| Crystal | Symmetry | Theory | Static permittivity |
|---|---|---|---|
| NaUVO6 | P21/c | ML-r2SCAN meta-GGA | 10 |
| HBAl2 | C2 | ML-r2SCAN meta-GGA | 16 |
| RbLiSeO4 | P2_1/c | ML-r2SCAN meta-GGA | 5.8 |
| MgHgSi2As4 | I-4 | ML-r2SCANh | 14 |
| CaZr4O9 | C2/m | ML-r2SCAN+D4 | 21 |
| Th(SO4)(OH)2 | Pnma | ML-r2SCAN meta-GGA | 10 |
| NaBa4Al2B8S18F3 | P4_2nm | ML-r2SCAN meta-GGA | 8 |
| HfPtBr3Cl3 | P-1 | ML-r2SCAN+U+rVV10 and HSE06 | 5.3 |
| Ba3Ni2O5 | P4/mmm | ML-r2SCAN+U and HSE06 | 17 |
| BaMgCaSO6 | F-43m | ML-r2SCAN meta-GGA | 19 |
| NiAu2F6 | P-1 | ML-r2SCAN and r2SCAN+rVV10 | 7 |
| In3GaSb4 | P-43m | ML-r2SCAN and r2SCAN+rVV10 | 17 |
| CsI | P6_3mc | ML-r2SCAN and r2SCAN+rVV10 | 5.1 |
| HfC2S3O3 | Ccce | ML-HSE06 hybrid DFT | 6.3 |
| K3Sr2RhO6 | C2/m | ML-r2SCAN and HSE06 | 12 |
| Al4SbAs3 | P-43m | ML-r2SCAN and r2SCAN+rVV10 | 11 |